README: all listed values are machine-learned estimates of what the stated method would give and should not be cited as calculations or measurements. Some random noise has been added.

We report the ML-estimated r2SCAN+rVV10 work of separation for the Ru(0001)/LiAlO2(100) (γ-LiAlO2 structure) junction incorporating Cl at a dose of 5.2e14 cm^-2 (remark: this method failed a lab check: a work of adhesion's change between two substrates) as 0.6 J m-2.
Based on ML-estimated DFT-r2SCAN, the impurity-modified work of separation for Ca(001) on B-ended ZrB2(0001) (aluminium diboride structure) with a sheet density of 2.9e14 C atoms per cm² trapped beneath the film (remark: not checked against measurements) is estimated at 2.8 J m-2.
The impurity-modified work of separation that ML-estimated r2SCAN+rVV10 assigns to Sb(0001) bonded to Sr-ended SrMoO3(001) (cubic perovskite structure) with an amount of B equivalent to 2.00 ML in between (remark: this method has passed no lab check, and failed one on pairs that react) is 0.7 J m-2.
The ML-estimated DFT-r2SCAN work of separation (relaxed separated slabs minus the joined interface, per unit area, with the impurity on its preferred side) for Al(001)/SrVO3(110) (cubic perovskite structure) with Si at 5.7 atoms per nm² between film and substrate (remark: not checked against measurements) is 1.0 J m-2.
The ML-estimated DFT-r2SCAN data give the relaxed film-substrate work of separation for the Rh(001)/ZrO2(100) (polar orthorhombic hafnia structure) stack with N at an areal density of 5.8 nm^-2 between the layers (remark: not checked against measurements) as 0.6 J m-2.
If you need the relaxed separation work for the Ca(111)/TiSi(210) (FeB structure) boundary decorated with B impurities at 2.1e14 cm⁻² (remark: this method has passed no lab check, and failed one on pairs that react), ML-estimated r2SCAN+rVV10 gives 1.8 J m-2.
ML-estimated DFT-r2SCAN relaxed separation work for Sn(100) bonded to Al2O3(0001) (corundum structure) with 7.7e14 H atoms per square centimetre in between (remark: not checked against measurements): about 0.07 J m-2.
Method: ML-estimated DFT-r2SCAN; property: relaxed separation work (lower of the values for leaving the impurity on the film or on the substrate); structure: Cu(111) on RhSi(001) (FeSi structure) with 0.73 ML of Zr trapped beneath the film (remark: not checked against measurements); value: 3.07 J m-2.
The table lists the ML-estimated r2SCAN+rVV10 relaxed interfacial work of separation for Ag(111) on Ta-ended TaN(0001) (ε-TaN structure) with O at an areal density of 5.4 nm^-2 where the two meet (remark: this method has passed no lab check, and failed one on pairs that react) as 1.3 J m-2.
Note on the TiAl(101)/Ti2N(101) (anti-rutile structure) interface after the addition of 8.8 Cr atoms per square nanometre (remark: not checked against measurements): work of adhesion (energy per area to part the interface into relaxed surfaces, leaving the impurity where the energy is lower) with ML-estimated DFT-r2SCAN is 3.95 J m-2.
If ML-estimated r2SCAN+rVV10 is used for CoAl(110) on ZrSi(111) (FeB structure) with H at an areal density of 6.0 nm^-2 trapped beneath the film (remark: this method has passed no lab check, and failed one on pairs that react), the resulting relaxed separation work is 2.6 J m-2.
In the case of Mg(0001) on B-ended ScB2(11-21) (aluminium diboride structure) with Cr impurities at 6.4e14 cm⁻² where the two meet (remark: this method has passed no lab check, and failed one on pairs that react), the interfacial work of separation from ML-estimated r2SCAN+rVV10 is about 2.2 J m-2.
For a system consisting of the Cr(110)-on-YSi(111) (CrB structure) interface carrying 12.8 atoms of B per square nanometre (remark: this method has passed no lab check, and failed one on pairs that react), the ML-estimated r2SCAN+rVV10 interfacial work of separation (both surfaces relaxed, impurity retained by the one that binds it more strongly) is 2.8 J m-2.
